Q: What does ML-r2SCAN meta-GGA give for amorphous HfO2 with an IrMo metal gate, with 4.5 O/nm² at the interface (remark: a learned potential made the glass)?
A: The unrelaxed work of separation is 3.08 J m⁻².